Estimated by a model fitted to DFT

{"formula": "4H-SiC", "case": "Cl_C-K_i complex", "xc": "estimated HSE06", "remark": "shallow levels aren't counted", "thermodynamic charge transition level (+3/+2) from the valence band [eV]": 1.48}
{"formula": "monoclinic HfO2", "case": "Mn on Hf's site next to a vacancy of Hf", "xc": "surrogate HSE06", "remark": "shallow levels aren't counted", "0/-1 level, VBM-referenced [eV]": 1.68}